A fitted model's guesses for materials that may not exist (not first-principles results).

Q: What does ML-r²SCAN+rVV10 and r²SCAN give for KTmS2 (R-3m)?
A: The Fröhlich α (electrons) is 1.88.

Task: estimate the ML-r²SCAN result for Zn₄Ga₂O₇ (P6₃/mmc).
Answer: Fröhlich α (electrons) 1.19

Task: estimate the ML-r²SCAN+rVV10 and r²SCAN result for CdAl₄Sb₄Te (R3m).
Answer: Fröhlich α (electrons) 0.172

Task: estimate the ML-r²SCAN result for BaCaNF (R3m).
Answer: Fröhlich α (electrons) 2.29

Task: estimate the ML-r²SCAN result for Ba₇Ti₂Ta₄S₂₁ (C2/c).
Answer: Fröhlich α (electrons) 2.20

Task: estimate the ML-r²SCAN result for Mg₂GeSnO₆ (R3).
Answer: Fröhlich α (electrons) 1.35

Task: estimate the ML-r²SCAN+rVV10 and r²SCAN result for Ag₂CdSnSe₂I₂ (Fmm2).
Answer: Fröhlich α (electrons) 1.18

Q: What does ML-r²SCAN give for Sr₂Ta₂TePt₃O₁₆ (C2/m)?
A: The Fröhlich α (electrons) is 4.1.

Task: estimate the ML-r²SCAN result for RaF2 (C2/m).
Answer: Fröhlich α (electrons) 3.8

Q: What does ML-r²SCAN give for Ba₈ScBiSb₂O₁₆ (Cmm2)?
A: The Fröhlich α (electrons) is 3.14.

Q: What does ML-r²SCAN give for YAg₃S₃ (R3̄)?
A: The Fröhlich α (electrons) is 1.03.

Q: What does ML-r²SCAN give for GdSi3NO6 (P-62m)?
A: The Fröhlich α (electrons) is 9.0.